# Machine-learning estimates for known or invented materials

Within ML-r2SCAN+rVV10 with HSE06 band edges, the bismuth(011̄2)–1L-Bi₂Se₃ interface (remark: this method failed a lab check) is found to have an electron barrier of -0.75 eV.
A neutral vacant S site (Vac_S) in Sc₆As₂S (P6̄2m, #189) (S-rich) was studied in ML-r2SCAN, where its defect formation energy equals 4.60 eV.